ML-r2SCAN+rVV10 shifted to the HSE06 gap predicts that Rb₄Sc₃SbS₈ (No. 166) has a refractive index at 589 nm (across c) of 2.78.

ML-r2SCAN+U shifted to the HSE06 gap gives Ca2AlTaO6 (R3) a refractive index at 589 nm (across c) of 1.97.

ML-r2SCAN shifted to the HSE06 gap + spin-orbit coupling gives Na₂TeBr₆ (No. 148) a refractive index at 589 nm (across c) of 2.45.

ML-r2SCAN+rVV10 shifted to the HSE06 gap predicts that Rb₃AsSeS₃ (No. 161) has a refractive index at 589 nm (across c) of 2.07.

ML-r2SCAN+rVV10 shifted to the HSE06 gap gives TlInCl₂ (No. 99) a refractive index at 589 nm (across c) of 2.54.

ML-r2SCAN+rVV10 shifted to the HSE06 gap predicts that Sn₂NpF₆ (No. 164) has a refractive index at 589 nm (across c) of 1.97.

ML-r2SCAN shifted to the HSE06 gap gives Ba3CaY2Sb2O12 (R3) a refractive index at 589 nm (across c) of 1.95.

ML-r2SCAN+rVV10 shifted to the HSE06 gap gives Ba5Ca3Te8 (R-3m) a refractive index at 589 nm (across c) of 2.59.

ML-r2SCAN shifted to the HSE06 gap gives Al₃₁VO₄₈ (No. 146) a refractive index at 589 nm (across c) of 1.73.

ML-r2SCAN+rVV10 shifted to the HSE06 gap gives Mg2CdBeSe4 (I-42m) a refractive index at 589 nm (across c) of 2.39.

ML-r2SCAN+rVV10 shifted to the HSE06 gap gives AgAlGeS₄ (No. 82) a refractive index at 589 nm (across c) of 2.43.

ML-r2SCAN shifted to the HSE06 gap predicts that Ba2Sr(SbO4)2 (R-3m) has a refractive index at 589 nm (across c) of 1.86.

ML-r2SCAN shifted to the HSE06 gap gives NaLi₂AlN₂ (No. 139) a refractive index at 589 nm (across c) of 2.04.

ML-r2SCAN+U shifted to the HSE06 gap gives K₄Se₃F₁₂ (No. 141) a refractive index at 589 nm (across c) of 1.62.

ML-r2SCAN shifted to the HSE06 gap predicts that BaV2O6 (P-31m) has a refractive index at 589 nm (across c) of 2.65.

ML-r2SCAN+U shifted to the HSE06 gap predicts that Ba₂CoBi₆O₁₂ (No. 148) has a refractive index at 589 nm (across c) of 2.37.

ML-r2SCAN+U shifted to the HSE06 gap gives TlIr(CO₃)₂ (No. 148) a refractive index at 589 nm (across c) of 2.12.

ML-r2SCAN+rVV10 shifted to the HSE06 gap predicts that PtS2 (P63/mmc) has a refractive index at 589 nm (across c) of 4.70.

ML-r2SCAN shifted to the HSE06 gap predicts that Cs₄PtTe (No. 123) has a refractive index at 589 nm (across c) of 2.26.

ML-r2SCAN shifted to the HSE06 gap gives BaGdCuO2(BO3) (P4bm) a refractive index at 589 nm (across c) of 2.25.

ML-r2SCAN shifted to the HSE06 gap predicts that Li3BiSe3 (R3c) has a refractive index at 589 nm (across c) of 2.93.

ML-r2SCAN+rVV10 shifted to the HSE06 gap predicts that Sr₆N₂Se₃ (No. 167) has a refractive index at 589 nm (across c) of 2.45.

ML-r2SCAN+U shifted to the HSE06 gap predicts that Mo2WO6 (P42/mnm) has a refractive index at 589 nm (across c) of 3.15.

ML-r2SCAN+rVV10 shifted to the HSE06 gap gives Rb₂TaTeCl₅ (No. 107) a refractive index at 589 nm (across c) of 2.13.

ML-r2SCAN shifted to the HSE06 gap gives FeMg₂PaO₆ (No. 79) a refractive index at 589 nm (across c) of 2.07.

ML-r2SCAN shifted to the HSE06 gap predicts that Sr₂PuBiO₆ (No. 148) has a refractive index at 589 nm (across c) of 2.38.

ML-r2SCAN shifted to the HSE06 gap + spin-orbit coupling gives Na₃I₂Cl (No. 164) a refractive index at 589 nm (across c) of 1.81.

ML-r2SCAN+rVV10 shifted to the HSE06 gap gives K2CdI4 (I4/mmm) a refractive index at 589 nm (across c) of 2.02.

ML-r2SCAN shifted to the HSE06 gap + spin-orbit coupling gives YBi(PO4)2 (I-4m2) a refractive index at 589 nm (across c) of 1.87.

ML-r2SCAN shifted to the HSE06 gap + spin-orbit coupling gives KSnI₂ (No. 166) a refractive index at 589 nm (across c) of 2.69.

ML-r2SCAN+rVV10 shifted to the HSE06 gap predicts that RbTlCl₄ (No. 88) has a refractive index at 589 nm (across c) of 1.81.

ML-r2SCAN+U shifted to the HSE06 gap gives MgFe₂F₆ (No. 136) a refractive index at 589 nm (across c) of 1.49.